crystal  space group  theory  conduction-band effective mass [m0]
orthorhombic TlGdHgSe3  Cmcm  ML-r²SCAN+rVV10  0.36
triclinic lead(II) hexanoate  P-1  ML-r²SCAN+rVV10  3.2